ML-r²SCAN predicts that HfNiPtCu [I-4m2] has an interband imaginary permittivity ε″ at 1.5 eV of 27.6.
ML-r²SCAN predicts that Pr7Y3In [Im-3m] has an interband imaginary permittivity ε″ at 1.5 eV of 27.2.
ML-r²SCAN predicts that Pd6Au2Sn [P42/mnm] has an interband imaginary permittivity ε″ at 1.5 eV of 25.0.
ML-r²SCAN gives AlPdZn6 [P6/mmm] an interband imaginary permittivity ε″ at 1.5 eV of 37.5.